Approximate values from a learned model for possibly hypothetical materials

Q: What does ML-r2SCAN give for MoCuO₃ (P-1, triclinic)?
A: The cohesive energy Ec is 5.23 eV/atom.

Q: What does ML-r2SCAN+rVV10 give for ordered Na₀.₅Li₀.₅SnN (Cm, monoclinic)?
A: The cohesive energy Ec is 3.49 eV/atom.